These calculated values have been blurred a little, so none is exact

## alpha-quartz SiO2 (P3221), F_O-Mg_Si pair
approximate HSE06 results
remark: the host may rearrange around F_O–Mg_Si(+2); the host may rearrange around F_O–Mg_Si(+1)
+2/+1 ionization level above the VBM: 0.69 eV

## 4H-SiC (P63mc), O at a C site
approximate HSE06 results
(+1/0) level measured from the valence band maximum: 2.03 eV

## alpha-Al2O3, nearest-neighbour pair of the Y_Al substitutional defect and Zn at a site normally held by Al
approximate HSE06 results
E(0/-1) − E_VBM: 1.49 eV

## wurtzite AlN, N at an interstitial site and one H atom in an interstitial position on neighbouring sites
approximate HSE06 results
energy of the +1/0 transition above the valence band top: 1.86 eV

## monoclinic HfO2 (P21/c), single N atom replacing O and interstitial H side by side
approximate HSE06 results
remark: the host may rearrange around N_O–H_i(+5); N_O–H_i(+5) may not be converged
+5/+2 thermodynamic level (from VBM): 1.34 eV

## wurtzite GaN, Li at an interstitial site in the first coordination shell of one Mn atom in place of a host Ga atom
approximate HSE06 results
thermodynamic charge transition level (+1/0) from the valence band: 0.86 eV

## tungstenite (WS2) (P63/mmc), N at a S site beside substitutional C on the S sublattice
approximate HSE06 results
remark: C_S–N_S(-2) has its parts in two layers; C_S–N_S(-3) has its parts in two layers; at or just beyond a band edge in HSE06
transition level above valence band (-2/-3): 1.27 eV

## β-Ga2O3, C_O-Ca_Ga pair
approximate HSE06 results
remark: the host may rearrange around C_O–Ca_Ga(+3); C_O–Ca_Ga(+3) may not be converged; the host may rearrange around C_O–Ca_Ga(+1)
+3/+1 thermodynamic level (from VBM): 2.33 eV

## Hf0.5Zr0.5O2 in hafnia's polar orthorhombic form, with Hf and Zr in alternate (001) planes, substitutional Ta on the Hf sublattice beside substitutional Ga on the Hf sublattice
approximate HSE06 results
remark: some electrons of Ga_Hf–Ta_Hf(-4) may be the host's own; some electrons of Ga_Hf–Ta_Hf(-5) may be the host's own; Ga_Hf–Ta_Hf(-5) may not be converged; the host may rearrange around Ga_Hf–Ta_Hf(-5); the host may rearrange around Ga_Hf–Ta_Hf(-4)
position of the -4/-5 level above the VBM: 5.02 eV

## rutile GeO2 (P42/mnm), nearest-neighbor pair of a missing O atom and N at an O site
approximate HSE06 results
position of the +2/+1 level above the VBM: 1.7 eV

## wurtzite ZnO, V_Zn vacancy
approximate HSE06 results
energy of the 0/-1 transition above the valence band top: 0.98 eV

## β-Si3N4, nearest-neighbor pair of a missing nitrogen atom and germanium replacing a silicon atom
approximate HSE06 results
location of ε(-1/-2) above the valence band edge: 4.74 eV